Surrogate-model predictions

crystal  space group  system  theory  remark  result
ZrSiO4 (zirconium silicate)  I4_1/amd  substitutional beryllium on the zirconium site adjacent to substitutional lanthanum on the silicon site  surrogate HSE06  -  E_bind (positive = bound) for neutral defects 2.7 eV
wurtzite AlN  P63mc  Sn on Al's site next to interstitial Cr  ML-predicted HSE06  -  E_bind (positive = bound) for Fermi level at the conduction band minimum 0.85 eV
Si3N4  P63/m  Pd migration by the interstitial mechanism, β-phase, charge +1  ML-estimated r²SCAN  -  migration barrier 0.28 eV
HfO2  Pca21  Lu on Hf's site next to O on Hf's site  ML-HSE06  shallow levels aren't counted  donor level (0/1+) above E_v 1.24 eV
wurtzite beryllium oxide  P6_3mc  substitutional lutetium on the beryllium site adjacent to substitutional rhenium on the beryllium site  ML-estimated HSE06  -  E_bind (positive = bound) for (Lu_Be–Re_Be)^4- from Lu_Be^1- + Re_Be^3- 0.81 eV
α-quartz silica  -  diffusion of interstitial beryllium, neutral charge state  ML-predicted r²SCAN  -  migration barrier 1.45 eV
zircon-type hafnium silicate  -  substitutional carbon on the hafnium site adjacent to substitutional tungsten on the hafnium site  estimated HSE06  shallow levels aren't counted  transition level (5-/4-) below E_c 0.53 eV
ordered crystalline IGZO  -  diffusion of interstitial platinum, neutral charge state  ML-estimated r²SCAN  -  migration barrier 1.28 eV
3C-silicon carbide  -  migration of the Cr_C–v_C pair, 3+ charge state  ML-predicted HSE06  -  migration barrier 5.91 eV
rock salt tantalum carbide  -  migration of the Cu_C–v_C pair  estimated r²SCAN  -  migration barrier 3.89 eV
θ-alumina  -  substitutional potassium on the aluminum site adjacent to the lithium interstitial  ML-estimated HSE06  shallow levels aren't counted  donor level (0/1+) below E_c 5.36 eV
wurtzite GaN  P63mc  As on Ga's site next to interstitial H  ML-estimated HSE06  -  E_bind (positive = bound) for (As_Ga–H_i)^1+ from As_Ga^0 + H_i^1+ 1.49 eV